ZnCN₂ (zinc cyanamide) (I4̄2d, #122), Li atom occupying a Zn lattice site by ML-HSE06 (remark: further charges may be stable) → donor level (+1/0) above Ev 0.47 eV
Mg₂ZnP₂ (P3m1, #156), Ho atom occupying a Zn lattice site by ML-r²SCAN with HSE06 band edges (remark: further charges may be stable; 4f levels left out) → donor level (+1/0) above Ev 1.62 eV
P₂S₃ (diphosphorus trisulfide) (P2₁/c, #14), Cl atom occupying a S lattice site by ML-r²SCAN+rVV10 with HSE06 band edges (remark: further charges may be stable) → donor level (+1/0) above Ev 1.51 eV
NiSiN₂ (Pna2₁, #33), Fe atom occupying a Ni lattice site by ML-r²SCAN with HSE06 band edges (remark: further charges may be stable) → donor level (+1/0) above Ev 1.65 eV
SrCd₁₆Hg₇O₂₄ (Pnma, #62), La atom occupying a Hg lattice site by ML-r²SCAN with HSE06 band edges (remark: further charges may be stable) → donor level (+1/0) above Ev 1.31 eV
SiPF₇ (R3m, #160), vacancy on the F sublattice by ML-r²SCAN with HSE06 band edges (remark: further charges may be stable) → donor level (+1/0) above Ev 3.20 eV
Pb₄ZrTi₃O₁₂ (PZT 25/75) (I4mm, #107), Co atom occupying a Zr lattice site by ML-r²SCAN with HSE06 band edges (remark: further charges may be stable) → donor level (+1/0) above Ev 0.35 eV
InAlN2 (Pna21), interstitial H by ML-HSE06 (remark: further charges may be stable) → donor level (+1/0) above Ev 2.74 eV
Cu₂CdGeS₄ (copper cadmium germanium sulfide) (Pmn2₁, #31), Mg atom occupying a Cu lattice site by ML-DD-RSH-CAM (remark: further charges may be stable) → donor level (+1/0) above Ev 2.24 eV
SrYF₅ (C2/c, #15), Fe atom occupying a Sr lattice site by ML-HSE06 (remark: further charges may be stable) → donor level (+1/0) above Ev 3.92 eV
Y4GaN5 (Pmn21), interstitial N by ML-r²SCAN with HSE06 band edges (remark: further charges may be stable) → donor level (+1/0) above Ev 0.88 eV
CaP₂O₆ (calcium metaphosphate) (P3̄1m, #162), P self-interstitial by ML-r²SCAN with HSE06 band edges (remark: further charges may be stable) → donor level (+1/0) above Ev 5.09 eV
RuTe2 (Pa-3), I on Te's site by ML-r²SCAN with HSE06 band edges (remark: further charges may be stable) → donor level (+1/0) above Ev 0.75 eV
As₂(Se₂O₅)(SeO₃)₂ (C2/c, #15), O self-interstitial by ML-r²SCAN with HSE06 band edges (remark: further charges may be stable) → donor level (+1/0) above Ev 0.95 eV
PbBi₂O₄ (P2, #3), H interstitial by ML-HSE06 (remark: further charges may be stable) → donor level (+1/0) above Ev 2.54 eV
Na₃SbO₃ (I4̄3m, #217), Cl atom occupying an O lattice site by ML-r²SCAN with HSE06 band edges (remark: further charges may be stable) → donor level (+1/0) above Ev 1.99 eV
In2O3 (Pbcn), Cl on O's site by ML-DD-RSH-CAM (remark: further charges may be stable) → donor level (+1/0) above Ev 3.27 eV
InP (F-43m), Sn on In's site by ML-r²SCAN+rVV10 with HSE06 band edges (remark: further charges may be stable) → donor level (+1/0) above Ev 1.39 eV
K₅Na₃Mo₄O₁₆ (P1, #1), H interstitial by ML-HSE06 (remark: further charges may be stable) → donor level (+1/0) above Ev 4.16 eV
Cu₂HgGeSeS₃ (Cm, #8), Mg atom occupying a Cu lattice site by ML-HSE06 (remark: further charges may be stable) → donor level (+1/0) above Ev 0.91 eV
KGaO₂ (potassium metagallate) (P2₁/c, #14), F atom occupying an O lattice site by ML-r²SCAN with HSE06 band edges (remark: further charges may be stable) → donor level (+1/0) above Ev 3.78 eV
PbO (Pbcm), F on O's site by ML-HSE06 (remark: further charges may be stable) → donor level (+1/0) above Ev 2.97 eV
PrOI (praseodymium oxyiodide) (P4/nmm, #129), vacancy on the O sublattice by ML-r²SCAN+rVV10 with HSE06 band edges (remark: further charges may be stable; 4f levels left out) → donor level (+1/0) above Ev 2.92 eV
MoSeS (molybdenum sulfide selenide) (R3m, #160), Cl atom occupying a S lattice site by ML-HSE06 (remark: further charges may be stable) → donor level (+1/0) above Ev 0.98 eV
CdSiAsP (I2₁2₁2₁, #24), Pr atom occupying a Cd lattice site by ML-HSE06 (remark: further charges may be stable; 4f levels left out) → donor level (+1/0) above Ev 1.73 eV
NaAu₃₁S₁₆ (R3̄m, #166), Br atom occupying a S lattice site by ML-HSE06 (remark: further charges may be stable) → donor level (+1/0) above Ev 1.66 eV
Ca3C3Se (P3m1), Si on Se's site by ML-r²SCAN with HSE06 band edges (remark: further charges may be stable) → donor level (+1/0) above Ev 0.51 eV
CdZrN₂ (I4̄2d, #122), Al atom occupying a Zr lattice site by ML-r²SCAN with HSE06 band edges (remark: further charges may be stable) → donor level (+1/0) above Ev 0.41 eV
AgInO₂ (silver indium oxide) (R3̄m, #166), O self-interstitial by ML-HSE06 (remark: further charges may be stable) → donor level (+1/0) above Ev 0.50 eV
Cs₂MgGeS₄ (Fddd, #70), Ge self-interstitial by ML-HSE06 (remark: further charges may be stable) → donor level (+1/0) above Ev 1.80 eV
ThOSe (thorium oxyselenide) (P4/nmm, #129), As atom occupying a Se lattice site by ML-HSE06 (remark: further charges may be stable) → donor level (+1/0) above Ev 0.26 eV
ordered Ga₀.₁₂₅Al₀.₈₇₅Sb (P3m1, #156), C atom occupying a Sb lattice site by ML-r²SCAN with HSE06 band edges (remark: further charges may be stable) → donor level (+1/0) above Ev 0.01 eV